Calculated results with some random noise added

wurtzite GaN [P63mc], B on Ga's site by approximate HSE06 => E(+1/0) − E_VBM 0.53 eV
α-Al2O3 [R-3c], interstitial H immediately neighbouring a single C atom replacing Al by approximate HSE06 (remark: C_Al–H_i(-2) has rearranged away from the named sites; the host may rearrange around C_Al–H_i(-3)) => -2/-3 thermodynamic level (from VBM) 6.34 eV
hexagonal La2O3, first-neighbour pair formed by Si on the La sublattice and one N atom in place of a host O atom by approximate HSE06 => reaction energy gain for N_O(-1) + Si_La(+1) → N_O–Si_La(0) 0.45 eV
Hf0.5Zr0.5O2 in hafnia's polar orthorhombic form, with Hf and Zr in alternate (001) planes, Sr atom occupying a Hf site by approximate HSE06 (remark: the host may rearrange around Sr_Hf(+2); the host may rearrange around Sr_Hf(+1)) => +2/+1 transition level relative to the CBM (downward) 5.41 eV
4H-SiC, complex of Sc replacing a Si atom and Ti in place of one Si atom by approximate HSE06 => thermodynamic charge transition level (0/-1) from the valence band 0.19 eV
HfO2 [Pca21], F on the O site next to Sc replacing a Hf atom by approximate HSE06 => pair binding energy for a Fermi level at the conduction band's bottom 0.34 eV
GeO2, interstitially diffusing Cl, q = -1, rutile by approximate HSE06 (remark: In r2SCAN a form with the displaced host atom further from the guest, or the host further rearranged, lies up to 0.3 eV below the lowest compact form) => energy barrier for diffusion (excluding formation) (along [0 0 1]) 0.12 eV
diamond cubic Si, nearest-neighbour configuration of substitutional C on the Si site and an extra Fe atom between lattice sites by approximate HSE06 => ε(+1/0) referenced to the valence band edge 1.03 eV
wurtzite AlN, substitutional Si on the Al site adjacent to S at a site normally held by N by approximate HSE06 => binding energy of the complex formed via S_N(+1) + Si_Al(+1) → S_N–Si_Al(+2) -0.08 eV
2H-WSe2 [P63/mmc], N_Se-H_i pair by approximate HSE06 => E_B (neutral) 3.16 eV
monoclinic ZrO2, nearest-neighbour configuration of substitutional La on the Zr site and Ti substituting for Zr by approximate HSE06 => transition level below conduction band (0/-1) 4.5 eV
β-Ga2O3 [C2/m], N in place of one O atom paired with Si substituting for Ga by approximate HSE06 (remark: N_O–Si_Ga(+5) is lower with its parts further apart; N_O–Si_Ga(+5) has rearranged away from the named sites; the host may rearrange around N_O–Si_Ga(+5); N_O–Si_Ga(+5) may not be converged) => thermodynamic charge transition level (+5/+2) from the valence band 0.92 eV